Estimated by a model fitted to DFT

According to ML-estimated HSE06, the Li-on-Hf substitution immediately neighbouring Si occupying one Hf site in monoclinic HfO2 has a pair binding energy at total charge 0 of 1.25 eV.
At the estimated HSE06 level, a sulfur atom occupying an oxygen site paired with substitutional tantalum on the zirconium sublattice in monoclinic ZrO2 [P21/c] shows a binding energy (positive if they attract) (S_O(0) + Ta_Zr(0) → S_O–Ta_Zr(0)) of 0.28 eV.